Os(0001) on top of SrVO₃(110)
functional: ML-r2SCAN+rVV10
remark: this method failed a lab check
ideal work of separation (W_sep): 1.55 J m⁻²

crystalline NbPtN₂ in contact with Al₂O₃, interfacial oxygen 7 nm⁻²
functional: ML-r²SCAN
remark: a learned potential made the glass; this method failed a lab check
effective work function (EWF): 6.00 eV